Machine-learning estimates, not calculations

formula & symmetry & case & method & remark & result \\
\hline
wurtzite ZnO & P63mc & Ti on the Zn sublattice paired with C on the Zn sublattice at nearest-neighbour distance & estimated HSE06 & - & binding energy (positive if they attract) (C_Zn(+2) + Ti_Zn(+2) → C_Zn–Ti_Zn(+4)) -1.03 eV \\
zinc-blende ZnS & F-43m & substitutional zinc on the sulfur sublattice paired with a missing zinc atom & surrogate HSE06 & shallow levels aren't counted & transition level above valence band (+2/0) 1.2 eV \\
tetragonal SrTiO3 & - & 1NN complex of one Co atom in an interstitial position with C at a site normally held by Ti & ML-estimated HSE06 & - & complex binding energy with E_F at the host's own trapped hole's level 1.03 eV \\
diamond & - & C_i defect directly beside Cr at an interstitial site & ML-estimated HSE06 & - & binding energy (positive if they attract) (C_i(-1) + Cr_i(0) → C_i–Cr_i(-1)) 5.62 eV \\
LiTaO3 & R3c & interstitially diffusing Ga, q = +3, rhombohedral & ML-r2SCAN & - & migration enthalpy 1.94 eV \\
β-Si3N4 & - & interstitial Na atom as a nearest neighbour of C at a site normally held by N & surrogate HSE06 & - & binding energy for all-neutral constituents 4.13 eV \\
hafnon, HfSiO4 & - & B replacing a Hf atom next to a Cu atom at an interstitial site & surrogate HSE06 & shallow levels aren't counted & ε(0/-1) referenced to the valence band edge 5.51 eV \\
fluorite CeO2 & - & Li_Ce substitution beside K on the Ce site & ML-predicted HSE06 & - & binding energy (positive if they attract) (K_Ce(-1) + Li_Ce(0) → K_Ce–Li_Ce(-1)) 1.57 eV \\
2H-AlN & - & In_Al-Cr_i complex & ML-estimated HSE06 & - & neutral complex dissociation energy 0.24 eV \\
2H-WS2 & - & P replacing a S atom paired with a W vacancy & ML-HSE06 & - & binding energy when E_F lies at the conduction band's bottom -0.21 eV \\
corundum (Al2O3) & - & Zr atom occupying an Al site paired with a Na interstitial & ML-predicted HSE06 & - & neutral-state association energy 1.89 eV \\
MgO & - & vacancy-mediated Ni_Mg (V_Mg partner) [0], rock-salt & ML-r2SCAN & - & migration energy 2.59 eV \\
SiGe, ordered as zinc blende (the real alloy is random) & - & one Au atom in place of a host Ge atom adjacent to the F_Si substitutional defect & ML-predicted HSE06 & - & binding energy (positive if they attract) (between neutral defects) 2.25 eV \\
monoclinic ZrO2 & - & first-neighbour pair formed by B substituting for Zr and Al substituting for Zr & estimated HSE06 & shallow levels aren't counted & ε(+1/0) referenced to the valence band edge 0.73 eV \\
HfO2 & - & Co_i, q = +3, monoclinic & ML-estimated HSE06 & - & diffusion barrier 3.7 eV \\
wurtzite GaN & - & nearest-neighbour configuration of one F atom in place of a host N atom and a single I atom replacing N & ML-HSE06 & - & binding energy (positive if they attract) (F_N(+2) + I_N(+2) → F_N–I_N(+4)) -1.29 eV \\